Rough figures, taken from calculations and perturbed at random.

Method: approximate r²SCAN; property: energy at the top of the highest solute-atom jump; structure: Vac_W-mediated Cu_W diffusion in W (Im-3m, bcc); value: about 0.01 eV.
Modelling Vac_Co-mediated Re_Co diffusion in Co (P6_3/mmc, hcp) with approximate r²SCAN, one finds that the energy at the top of the highest solute-atom jump is about 1.01 eV.
At the approximate HSE level, the energy at the top of the highest solute-atom jump for Vac_Ti-mediated Ga_Ti diffusion in TiO2 (I4_1/amd, anatase, -5 charge state) (remark: The guest and the vacancy have formal charges of one sign, so they may repel, and be kept together only by the definition) is about 1.52 eV.
Within the approximate HSE approximation, the energy at the top of the highest solute-atom jump for Vac_O-mediated N_O diffusion in ZrO2 (P2_1/c, monoclinic, +1 charge state) takes the value about 2.48 eV.
